Estimates, from a fitted model

For each compound: ML-estimated dielectric constant ε_∞; ML-estimated low-frequency dielectric constant; ML-estimated highest optical mode frequency [THz]; ML-estimated enthalpy of formation [eV/atom]; ML-estimated Young's modulus [GPa]
antimony pentafluoride, 2.03, 4.9, 22.3, -2.3, 34.3
Ca2 Cl2 Ni1 O2, 3.69, 10, 18.3, -2.5, 84
Sn0.75Ge0.25Te, 36.1, 90, 3.11, -0.30, 43.4
VGe2I4Cl5, 4.23, 5.8, 12.0, -0.8, 16.1
S8 Sn1 V4, 12.7, 15, 12.8, -1.0, 96
ZnIn4Hg5Te8Se4, 9.6, 15, 6.49, -0.37, 40.2
In3 Na2 S8 Sb1, 5.9, 16, 10.5, -0.79, 43.6
As2 S6 Sn1, 7.0, 16, 12.4, -0.25, 32.5
Tb0.1Eu1.9O3, 4.22, 17, 17.4, -3.5, 145
C2 Ca1 O2 S2, 3.61, 7.6, 49.3, -1.3, 38.7
Li6PrGe6H3O18, 2.83, 7.8, 43.5, -2.1, 89
Cs1 F4 La1, 2.29, 9, 10.9, -4.0, 50
Al2 Fe2 O7 Sr1, 3.32, 10, 26.7, -2.7, 113
HfTe0.2S1.8 (P-3m1, no. 164), 7.9, 28, 10.1, -1.7, 61
Al0.64Tl0.0065In0.1235Ga0.23N, 4.59, 10, 24.0, -1.2, 267
manganese silicon phosphide, 10.7, 14, 15.0, -0.40, 106
NaGaSe2, 5.4, 12, 7.85, -1.0, 36.8
Sb2 Se1 Sn2 Te4, 37.3, 130, 5.06, -0.27, 46.8
R3 GeAs2O6, 3.37, 8, 26.7, -1.6, 77
Fe1 P4 Sb2 (Fd-3m, no. 227), 21.5, 32, 13.6, -0.18, 164
C2/m CdCl5, 3.37, 5.3, 12.0, -0.70, 16.2
Co1 O4 Ta1 (Pnna, no. 52), 5.5, 16, 26.5, -2.3, 246